TiVCoO6(101) surface (No. 2) by ML-r²SCAN -> ionization energy 7.34 eV
Ca3Ni4Si4N3 (No. 139) by ML-r²SCAN -> plasma frequency 2.97 eV
Ca2Nb3B2Pd2N6 (Pm) by ML-r²SCAN -> bulk modulus 197 GPa
CsCl-type TmTl (110)/CsLaS2 (0001) [R-3m] stack by ML-r²SCAN+rVV10 (remark: this method failed a lab check) -> work of separation 0.18 J/m²
Fm-3m CaSe(100) on Fd-3m MgRh2O4(110), fit 2 by ML-r²SCAN+rVV10 with HSE06 band edges -> valence offset (film less substrate) 0.45 eV
amorphous Zn–Ni (72 at.% Zn and 28 at.% Ni) by ML-r²SCAN (remark: a learned potential made the glass) -> density 7.80 g/cm³
Na2BaSnN4 (No. 121) by ML-HSE -> predicted band gap 1.76 eV
orthorhombic SrSi6N8 (110)/c-BN (110) stack by ML-r²SCAN+rVV10 (remark: this method failed a lab check) -> work of separation 1.57 J/m²